Properties predicted by machine learning for possibly hypothetical materials (not first-principles results)

Zn11Fe2O14 [P2/m] / ML-r2SCAN+U / maximum longitudinal phonon frequency at the Gamma point 651 1/cm
ZnCa₂SbP [Cmc2₁] / ML-r2SCAN+rVV10 / maximum longitudinal phonon frequency at the Gamma point 349 1/cm
aluminium tetraoxycarbide (Al₄CO₄) [Cmc2₁] / ML-r2SCAN / maximum longitudinal phonon frequency at the Gamma point 989 1/cm
Cd2SnGeP4 [I-4] / ML-r2SCAN / maximum longitudinal phonon frequency at the Gamma point 374 1/cm
AgPr₄LiO₈ [Cmmm] / ML-r2SCAN / maximum longitudinal phonon frequency at the Gamma point 658 1/cm
YSc2In3Se6 [C2/m] / ML-r2SCAN+rVV10 / maximum longitudinal phonon frequency at the Gamma point 268 1/cm
NiCr3O8 [P1] / ML-r2SCAN+U / maximum longitudinal phonon frequency at the Gamma point 968 1/cm
Bi₂Tl₃YLa₂Se₉ [R3] / ML-r2SCAN+rVV10 / maximum longitudinal phonon frequency at the Gamma point 203 1/cm
Ga₂CdMg₄Th₂S₁₂ [P2₁2₁2₁] / ML-r2SCAN / maximum longitudinal phonon frequency at the Gamma point 412 1/cm
SrBeGeB₂Au₂S₈ [P1̄] / ML-r2SCAN+rVV10 / maximum longitudinal phonon frequency at the Gamma point 751 1/cm
Hf₂CoSr₂O₇ [P4̄2₁m] / ML-r2SCAN+U / maximum longitudinal phonon frequency at the Gamma point 775 1/cm
Fe₃Ba₂O₈ [P1̄] / ML-r2SCAN+U / maximum longitudinal phonon frequency at the Gamma point 712 1/cm